Surrogate-model predictions for known or invented materials:

Q: What does ML-r²SCAN+rVV10 with HSE06 band edges give for NiAs(10-11) (P63/mmc) deposited on Al4C3(0001) (R-3m) (remark: this method failed a lab check)?
A: The electron barrier is 1.03 eV.

Q: What does ML-r²SCAN+rVV10 with HSE06 band edges give for Mo3Ge(100) (Pm-3n) deposited on Ba2In2O5(100) (Ima2) (remark: this method failed a lab check)?
A: The electron barrier is 0.39 eV.